Surrogate-model predictions

According to ML-r²SCAN+rVV10, Si(100) grown on Bi₂O₂Te(101) has an interfacial work of separation of 1.21 J m-2. At the ML-r²SCAN+rVV10 level, P21/c Pd7Se2(10-1) on Fm-3m ScSe(100) shows an interfacial work of separation of 2.27 J m-2. At the ML-r²SCAN+rVV10 level, MnSb(101̄1) grown on CaSO₄(100) (remark: this method failed a lab check: work of separation) shows an interfacial work of separation of 0.48 J m-2. According to ML-r²SCAN+rVV10, ZrN(100) grown on AlGaN₂(010) [wurtzite (10-10)] (remark: this method failed a lab check: work of separation) has an interfacial work of separation of 1.84 J m-2. According to ML-r²SCAN+rVV10, Fd-3m YRh2(111) on P-3m1 MgCl2(0001) (remark: this method failed a lab check: work of separation) has an interfacial work of separation of 0.64 J m-2. According to ML-r²SCAN+rVV10, TaN(101̄0) [P6̄m2] grown on CuBSe₂(110) (remark: this method failed a lab check: work of separation) has an interfacial work of separation of 0.64 J m-2. At the ML-r²SCAN+rVV10 level, Rb₂Se(111) grown on Ac₂O₃(0001) shows an interfacial work of separation of 0.2 J m-2. At the ML-r²SCAN+rVV10 level, Cu₂SnTe₃(121) grown on BaAg₂(011) shows an interfacial work of separation of 1.32 J m-2. According to ML-r²SCAN+rVV10, ScS(100) grown on KNbO₃(100) (remark: this method failed a lab check: work of separation) has an interfacial work of separation of 0.34 J m-2. At the ML-r²SCAN+rVV10 level, Cmcm VB(010) on P41212 Ti5Si4(101) shows an interfacial work of separation of 4.82 J m-2. According to ML-r²SCAN+rVV10, Pm-3n Cr3Si(100) on Fm-3m RbCl(110) (remark: this method failed a lab check: work of separation) has an interfacial work of separation of 0.82 J m-2. According to ML-r²SCAN+rVV10, Pbam Ru5Si3(100) on R-3m B13C2(01-12) has an interfacial work of separation of 4.7 J m-2. According to ML-r²SCAN+rVV10, Pb(110) grown on W₂C(010) has an interfacial work of separation of 2.19 J m-2. At the ML-r²SCAN+rVV10 level, Pm-3m Fe4N(111) on Pnnm OsSb2(110) (remark: this method failed a lab check: work of separation) shows an interfacial work of separation of 2.66 J m-2. According to ML-r²SCAN+rVV10, Nb(110) on top of V-terminated V₃Si(111) (remark: this method has passed no lab check, and failed one on pairs that react) has an interfacial work of separation of 4.35 J m-2. According to ML-r²SCAN+rVV10, Ni₂Si(101) grown on SrGeTeO₆(112̄2) (remark: this method failed a lab check: work of separation) has an interfacial work of separation of 1.89 J m-2. At the ML-r²SCAN+rVV10 level, NbSe₂(0001) grown on PtTe₂(0001) shows an interfacial work of separation of 0.39 J m-2. At the ML-r²SCAN+rVV10 level, P-3m1 Ho2O2Se(0001) on F-43m BAs(111)A shows an interfacial work of separation of 2.14 J m-2. At the ML-r²SCAN+rVV10 level, IrSi(101) grown on ThSe₂(101) (remark: this method failed a lab check: work of separation) shows an interfacial work of separation of 0.92 J m-2. At the ML-r²SCAN+rVV10 level, P6/mmm BaAg5(11-21) on Fd-3m ScNi2(111) shows an interfacial work of separation of 2.32 J m-2. At the ML-r²SCAN+rVV10 level, Ni₂In₃(101̄0) grown on monoclinic HfZrO₄(102̄) [ferroelectric hafnia (210)] (remark: this method failed a lab check: work of separation) shows an interfacial work of separation of 1.17 J m-2. At the ML-r²SCAN+rVV10 level, YGe₃(010) grown on MnPt(101) shows an interfacial work of separation of 2.92 J m-2. At the ML-r²SCAN+rVV10 level, P6/mmm NbAu2(11-20) on P-62m CaP(10-10) (remark: this method failed a lab check: work of separation) shows an interfacial work of separation of 2.27 J m-2. At the ML-r²SCAN+rVV10 level, Nb₃Te(111) grown on GaS(0001) (remark: this method failed a lab check: work of separation) shows an interfacial work of separation of 1.01 J m-2. According to ML-r²SCAN+rVV10, Ru₂Si(100) grown on ScF₃(110) (remark: this method failed a lab check: work of separation) has an interfacial work of separation of 0.61 J m-2. According to ML-r²SCAN+rVV10, Pt₂Ge(101̄0) grown on TmMg(110) has an interfacial work of separation of 4.04 J m-2. At the ML-r²SCAN+rVV10 level, PdCu₃(110) grown on ferroelectric orthorhombic HfO₂(100) (remark: this method failed a lab check: work of separation) shows an interfacial work of separation of 1.32 J m-2. According to ML-r²SCAN+rVV10, Fm-3m TbAs(100) on Cmcm CrB(010) has an interfacial work of separation of 3.07 J m-2. According to ML-r²SCAN+rVV10, MgO(100) grown on ThCu₂P₂(0001) has an interfacial work of separation of 0.64 J m-2. At the ML-r²SCAN+rVV10 level, SrHfO₃(010) grown on NdOCl(001) shows an interfacial work of separation of 0.73 J m-2. According to ML-r²SCAN+rVV10, bcc W(100) grown on ZnIn₂Te₄(100) (remark: this method failed a lab check: work of separation) has an interfacial work of separation of 2.06 J m-2. At the ML-r²SCAN+rVV10 level, CrN(100) grown on cubic CuI(100) shows an interfacial work of separation of 0.89 J m-2.